Properties predicted by machine learning for real and hypothetical materials (not calculations)

With ML-r2SCAN, we obtain for Ca6In24Co13Pt8 (space group Pmmm) a shear elastic modulus of 46.5 GPa. Calculations on O4PtTi (space group C2/m) with ML-r²SCAN+rVV10 yield an electron effective mass of 0.94 mₑ. With ML-r²SCAN+rVV10, we obtain for In2Mg2O2S3 (space group P-3m1) a bulk elastic modulus of 54 GPa. With ML-r²SCAN+rVV10 with HSE06 band edges, we obtain for a film of bcc Ta (110) on orthorhombic SnS (100) (remark: this method failed a lab check) an electron Schottky barrier of 0.35 eV.